Crystal  Theory  γ_int [J/m2]
ZrIr3/indium phosphide (100) stack  ML-r2SCAN meta-GGA  0.22
PtIn2 on ZnO(10-10)  ML-r2SCAN meta-GGA  1.19